All results below come from a machine-learned surrogate that estimates what the named method would give; none is a calculation or measurement. Some random noise has been added.

The value we adopt for the estimated r2SCAN+rVV10 impurity-modified work of separation of CuAl2-type W2B(101) coated with Sb(0001), with a sheet density of 1.1e15 Cl atoms per cm² at the boundary (remark: this method has passed no lab check, and failed one on pairs that react) is 0.3 J/m2.
If you need the interfacial work of separation for HfO2(101) (tetragonal zirconia structure) coated with Re(0001), with 11.1 atoms/nm² of Cl at the boundary (remark: this method failed a lab check: a work of adhesion's change between two substrates), estimated r2SCAN+rVV10 gives about 0.7 J/m².
Going by estimated r2SCAN, the relaxed work of separation (cost per unit area of detaching the film, with the impurity on the more favourable face) for the Nb(110)/LaOCl(001) (matlockite structure) interface after the addition of 3.0 B atoms per square nanometre (remark: not checked against measurements) should be 0.70 J/m2.
Estimated r2SCAN+rVV10 relaxed film-substrate work of separation for Ag(111) bonded to fluorite-type NiSi2(111) with a sheet density of 1.2e15 F atoms per cm² in between (remark: this method has passed no lab check, and failed one on pairs that react): 0.7 J/m².
[estimated r2SCAN+rVV10] The work of adhesion (energy per area to part the interface into relaxed surfaces, leaving the impurity where the energy is lower) for a layer of Cr(110) on a substrate of A-type sesquioxide-type La2O3(0001) with 0.22 ML of Mg sandwiched between them (remark: this method failed a lab check: a work of adhesion's change between two substrates) is 0.98 J/m2.
Our estimated r2SCAN estimate of the relaxed separation energy per unit area for the Ag(111)-on-MnP-type NiGe(111) interface carrying Cl at an areal density of 7.4 nm^-2 (remark: not checked against measurements) is 0.3 J/m2.
Evaluating the relaxed separation work (lower of the values for leaving the impurity on the film or on the substrate) for the W(110)/quartz-type SiO2(0001) boundary decorated with 0.55 ML of S (remark: not checked against measurements) with estimated r2SCAN gives about 0.2 J/m2.
Our estimated r2SCAN+rVV10 estimate of the relaxed work of separation (cost per unit area of detaching the film, with the impurity on the more favourable face) for a layer of Sn(100) on a substrate of Al-ended 211 MAX-type V2AlC(0001) with 0.25 ML of N sandwiched between them (remark: this method has passed no lab check, and failed one on pairs that react) is about 1.3 J/m2.
For an overlayer of Ag(111) on C49-type TiSi2(111) with O at an areal density of 11.7 nm^-2 at the buried interface (remark: not checked against measurements), estimated r2SCAN gives the relaxed separation work (lower of the values for leaving the impurity on the film or on the substrate) as 0.5 J/m².
